Approximate values from a learned model for real and hypothetical materials (not first-principles results).

* CaGd3Fe2F15 (#4): ML-HSE06, on the structure from r²SCAN+U optical permittivity ε_opt 2.27
* (110) BaPt3Al2 surface (#63): ML-r²SCAN work function 2.91 eV